Task: estimate the ML-DFT-r2SCAN result for tetragonal AgMnPdRh (I-4m2, no. 119).
Answer: intraband plasma frequency 3.41 eV

Task: estimate the ML-DFT-r2SCAN result for hexagonal Ga5Pt4SnSr (P-6m2, no. 187).
Answer: intraband plasma frequency 5.17 eV

Task: estimate the ML-r²SCAN+rVV10 result for Nb2Ni2In (P4/mbm).
Answer: intraband plasma frequency 2.99 eV

Q: What does ML-DFT-r2SCAN give for orthorhombic Al4BaGa2 (Cmmm, no. 65)?
A: The intraband plasma frequency is 5.80 eV.

Task: estimate the ML-DFT-r2SCAN result for TaNiCu (Cmcm).
Answer: intraband plasma frequency 4.36 eV

Task: estimate the ML-DFT-r2SCAN result for rhombohedral Ca3GaNi8 (R3m, no. 160).
Answer: intraband plasma frequency 2.73 eV

Q: What does ML-DFT-r2SCAN give for NbV4Fe5 (P4/nmm)?
A: The intraband plasma frequency is 4.21 eV.

Q: What does ML-DFT-r2SCAN give for tetragonal PSiZr (P4/nmm, no. 129)?
A: The intraband plasma frequency is 5.04 eV.

Task: estimate the ML-DFT-r2SCAN result for TaGaPt4 (C2/m).
Answer: intraband plasma frequency 4.78 eV

Task: estimate the ML-DFT-r2SCAN result for La8Ir5Pd (I-4).
Answer: intraband plasma frequency 2.06 eV

Task: estimate the ML-DFT-r2SCAN result for La6Zn6InCu2Sn3 (P63/mmc).
Answer: intraband plasma frequency 2.05 eV

Q: What does ML-DFT-r2SCAN give for rhombohedral C3Cl4OY8 (R-3m, no. 166)?
A: The intraband plasma frequency is 3.07 eV.

Q: What does ML-DFT-r2SCAN give for orthorhombic AlYZn (Pnma, no. 62)?
A: The intraband plasma frequency is 3.20 eV.

Task: estimate the ML-DFT-r2SCAN result for orthorhombic CaGa2SiZn (Imm2, no. 44).
Answer: intraband plasma frequency 4.20 eV

Task: estimate the ML-DFT-r2SCAN result for cubic GaRhSr (P213, no. 198).
Answer: intraband plasma frequency 2.79 eV

Q: What does ML-r²SCAN+rVV10 give for rhombohedral SSn3Te4Y8 (R-3m, no. 166)?
A: The intraband plasma frequency is 3.12 eV.